Predictions of a model fitted to DFT for possibly hypothetical materials (not first-principles results).

ML-r2SCAN+rVV10 with HSE06 band edges predicts that monolayer PtS2 on NiSi2(110) (remark: this method failed a lab check) has an electron Schottky barrier of 0.90 eV. ML-r2SCAN+rVV10 with HSE06 band edges predicts that ML BiOI/NiSi2 (111) (remark: this method failed a lab check) has an electron Schottky barrier of -0.25 eV. ML-r2SCAN+rVV10 with HSE06 band edges predicts that ML WSe2/ZrSiS (remark: this method failed a lab check) has an electron Schottky barrier of 1.35 eV. ML-r2SCAN+rVV10 with HSE06 band edges gives monolayer HfSe2 on AuIn2(111) (remark: this method failed a lab check) an electron Schottky barrier of 0.21 eV. ML-r2SCAN+rVV10 with HSE06 band edges gives ML GeS/Sb (01-12) (remark: this method failed a lab check) an electron Schottky barrier of 1.14 eV. ML-r2SCAN+rVV10 with HSE06 band edges gives ML BiOBr/PtTe (remark: this method failed a lab check) an electron Schottky barrier of -0.04 eV. ML-r2SCAN+rVV10 with HSE06 band edges predicts that ML BiOCl/Pd (111) (remark: this method failed a lab check) has an electron Schottky barrier of 0.07 eV. ML-r2SCAN+rVV10 with HSE06 band edges predicts that ML SnSe/Ta (111) (remark: this method failed a lab check) has an electron Schottky barrier of 0.79 eV.